Calculated results with some random noise added

At the approximate HSE06 level, a complex of P at a site normally held by Si and the Sb_Si substitutional defect at nearest-neighbour separation in diamond cubic Si shows a complex binding energy for total charge +2 of -0.6 eV.